compound & symmetry & method & absorptive part of the interband relative permittivity at 1.5 eV \\
\hline
Ag$_2$Al$_3$La$_2$ & Cmcm, #63 & ML-r2SCAN meta-GGA & 22 \\
AgGaMoSbZr$_4$ & C2/c, #15 & ML-r2SCAN meta-GGA & 25 \\
Ag$_{18}$Al$_2$La$_3$Sn$_2$Sr$_3$ & P6$_3$/mmc, #194 & ML-r2SCAN meta-GGA & 24 \\
Mg5Pt4Sn & P4/mmm & ML-r2SCAN meta-GGA & 24 \\
YNb2Cr2Si6Ge4 & Cm & ML-r2SCAN meta-GGA & 23 \\
Al$_2$BaInIr & R3m, #160 & ML-r2SCAN meta-GGA & 18 \\
BiCa$_2$RaS$_4$ & P2/m, #10 & ML-r2SCAN+rVV10 & 0.42 \\
FeIn$_3$Pd$_2$Sc$_3$ & P-62m, #189 & ML-r2SCAN meta-GGA & 23 \\
K4ScTiGa2 & C2/m & ML-r2SCAN meta-GGA & 14 \\
HfNbZr2Si4 & P4mm & ML-r2SCAN meta-GGA & 23 \\
Au$_2$Ge$_8$Ni & C2/m, #12 & ML-r2SCAN meta-GGA & 37 \\
La$_3$Ni$_4$Sn$_2$ & C2/m, #12 & ML-r2SCAN meta-GGA & 22 \\
Co$_6$Cu$_9$Hf$_{12}$Ni$_5$Zr$_8$ & P2/m, #10 & ML-r2SCAN meta-GGA & 28 \\
Cu$_4$K$_4$P$_2$Sb$_9$Sr$_6$ & P3m1, #156 & ML-r2SCAN+rVV10 & 4.2 \\
BiSbSn & C2, #5 & ML-r2SCAN+rVV10 & 40 \\
Mg$_3$Rh$_4$Si & P4/mmm, #123 & ML-r2SCAN meta-GGA & 17 \\